A fitted model's guesses for materials that may not exist (not calculations):

hexagonal TiSe(10-10)/rhombohedral Ba3As2O8(0001) interface | ML-r2SCAN+rVV10 (remark: this method failed a lab check) | ideal work of separation (W_sep) 0.3 J/m²
cubic NaCl(100)/cubic ZnO(100) interface | ML-r2SCAN+rVV10 (remark: this method failed a lab check) | ideal work of separation (W_sep) 0.4 J/m²
hexagonal GaN(10-10)/cubic CdSe(110) interface, lattice match 3 | ML-r2SCAN+rVV10 (remark: this method failed a lab check) | ideal work of separation (W_sep) 0.8 J/m²
Pm-3m SrZrO3(100) on P-6m2 WC(10-11) | ML-r2SCAN+rVV10 (remark: this method failed a lab check) | ideal work of separation (W_sep) 2.6 J/m²
P6/mmm NbAu2(11-20) on F-43m LuNiSb(100), fit 4 | ML-r2SCAN+rVV10 (remark: this method failed a lab check) | ideal work of separation (W_sep) 2.8 J/m²
R-3c AlF3(01-12) on Pnma YF3(010) | ML-r2SCAN+rVV10 (remark: this method failed a lab check) | ideal work of separation (W_sep) 1.0 J/m²
monoclinic MoTe2(001)/orthorhombic Zn2SnO4(001) [spinel (100)] interface | ML-r2SCAN+rVV10 (remark: this method failed a lab check) | ideal work of separation (W_sep) 0.6 J/m²
cubic Nb3Al2C(110)/monoclinic Ga2O3(100) interface | ML-r2SCAN+rVV10 (remark: this method failed a lab check) | ideal work of separation (W_sep) 1.5 J/m²
hexagonal Sc5Si3(0001)/cubic P(100) interface | ML-r2SCAN+rVV10 (remark: this method failed a lab check) | ideal work of separation (W_sep) 2.5 J/m²
Cmcm Sr3Sn2O7(100) on I41/amd ScVO4(101) | ML-r2SCAN+rVV10 (remark: this method failed a lab check) | ideal work of separation (W_sep) 1.2 J/m²
Pm-3m KZnF3(100) on Fdd2 Au2O3(010), fit 2 | ML-r2SCAN+rVV10 (remark: this method failed a lab check) | ideal work of separation (W_sep) 1.3 J/m²
hexagonal Cd(0001)/monoclinic CuNbO3(021) interface | ML-r2SCAN+rVV10 (remark: this method failed a lab check) | ideal work of separation (W_sep) 0.7 J/m²
hexagonal InGaO3(11-20)/cubic InAs(110) interface | ML-r2SCAN+rVV10 (remark: this method failed a lab check) | ideal work of separation (W_sep) 0.9 J/m²
I4/mmm MoSi2(101) on Fm-3m TaN(100) | ML-r2SCAN+rVV10 (remark: this method failed a lab check) | ideal work of separation (W_sep) 2.6 J/m²
tetragonal In(101)/cubic CdTe(110) interface | ML-r2SCAN+rVV10 (remark: this method failed a lab check) | ideal work of separation (W_sep) 0.5 J/m²
rhombohedral LaCuO2(11-20)/rhombohedral YOF(0001) interface | ML-r2SCAN+rVV10 (remark: this method failed a lab check) | ideal work of separation (W_sep) 0.6 J/m²
cubic ErMg(100)/hexagonal WC(10-10) interface | ML-r2SCAN+rVV10 (remark: this method failed a lab check) | ideal work of separation (W_sep) 4.0 J/m²
Pm-3n Nb3Sn(100) on Fm-3m CaS(100) | ML-r2SCAN+rVV10 (remark: this method failed a lab check) | ideal work of separation (W_sep) 1.2 J/m²
tetragonal MnAl(001)/cubic TbNiSb(110) interface, lattice match 3 | ML-r2SCAN+rVV10 (remark: this method failed a lab check) | ideal work of separation (W_sep) 2.3 J/m²
hexagonal LaZn5(10-10)/cubic CrN(100) interface | ML-r2SCAN+rVV10 (remark: this method failed a lab check) | ideal work of separation (W_sep) 2.0 J/m²
monoclinic TaAs2(20-1)/cubic PbTe(110) interface | ML-r2SCAN+rVV10 (remark: this method failed a lab check) | ideal work of separation (W_sep) 0.8 J/m²
R-3c AlF3(0001) on P63/mmc GaSe(0001) | ML-r2SCAN+rVV10 (remark: this method failed a lab check) | ideal work of separation (W_sep) 0.1 J/m²
orthorhombic BeSiN2(010)/cubic SiC2N4(110) interface, lattice match 2 | ML-r2SCAN+rVV10 (remark: this method failed a lab check) | ideal work of separation (W_sep) 0.7 J/m²
tetragonal ThOTe(001)/hexagonal ZnS(10-10) interface | ML-r2SCAN+rVV10 (remark: this method failed a lab check) | ideal work of separation (W_sep) 0.3 J/m²